Neural-network predictions for known or invented materials.

- tetragonal WMnPt14 (P4/mmm): ML-r²SCAN estimated band gap 0.00 eV
- Ir8Ge (I4/mmm): ML-r²SCAN estimated band gap 0.00 eV